monoclinic molybdenum dioxide (010)/hexagonal CaAgAs(10-10) junction
functional: ML-r2SCAN+rVV10
interface dipole potential: 2.69 eV

tetragonal tetrapalladium sulfide (100)/hexagonal tungsten diselenide (0001) junction
functional: ML-r2SCAN+rVV10
interface dipole potential: 0.51 eV

trigonal magnesium bromide (0001)/cubic gallium phosphide (110) junction
functional: ML-r2SCAN+rVV10
interface dipole potential: -0.15 eV

trigonal CaO2H2(0001)/rhombohedral Y6WO12(01-12) junction
functional: ML-r2SCAN+rVV10
interface dipole potential: -1.03 eV